Rough figures, taken from calculations and perturbed at random

approximate HSE06 gives interstitial K next to the Mg_Si substitutional defect in α-quartz SiO2 (remark: the host may rearrange around K_i(-1)) a binding energy with the Fermi level at the conduction band's bottom of 0.25 eV.
approximate HSE06 predicts that Sn on Hf's site next to Zr on Hf's site in monoclinic HfO2 has a binding energy (positive if they attract) (Fermi level at the host's own trapped hole's level) of -0.22 eV.